Estimates for ideal, clean interfaces

{"compound": "trigonal HfTe2(0001)/hexagonal Zr5Si3(0001) stack", "method": "ML-estimated r²SCAN+rVV10", "work per unit area to separate the interface into two free surfaces [J/m^2]": 1.58}
{"compound": "NaCl-type ThGe(100)/cubic Sc3InN(100) stack", "method": "ML-estimated r²SCAN+rVV10", "work per unit area to separate the interface into two free surfaces [J/m^2]": 3.04}
{"compound": "L12 Ni3Si(111)/fcc Au(111) stack", "method": "ML-estimated r²SCAN+rVV10", "work per unit area to separate the interface into two free surfaces [J/m^2]": 2.97}
{"compound": "cubic Ge(110)/cubic BaZrO3(100) stack", "method": "ML-estimated r²SCAN+rVV10", "work per unit area to separate the interface into two free surfaces [J/m^2]": 0.73}